AgSSbSe2Sr (space group Cmcm) by ML-r²SCAN → n_max − n_min 0.62
LiCa4Mo2N7 (space group P2/c) by ML-r2SCAN shifted to the HSE06 gap → long-wavelength index of refraction 2.4
Pa-3 SrN2O6(111) on P63/mmc InGaO3(0001) by ML-r2SCAN+rVV10 with HSE06 band edges → band offset CBM(film) − CBM(substrate) 1.1 eV
Pb3Sn4Y2 (space group C2/m) by ML-r²SCAN → absorptive part of the interband relative permittivity at 1.25 eV 46
Mn3AsN (space group P-4m2) by ML-r²SCAN → negative ratio of transverse to axial strain 0.26
AgC2CdO6 (space group C2/c) by ML-r2SCAN+U shifted to the HSE06 gap → predicted absorption onset energy minus bandgap 0.03 eV
Ga3IrSr2 (space group R-3m) by ML-r²SCAN → imaginary part of the dielectric constant at a wavelength of 633 nm 15
HgMnI3 (space group P-6c2) by ML-r2SCAN+U+rVV10 shifted to the HSE06 gap → optical birefringence (λ → ∞) 0.05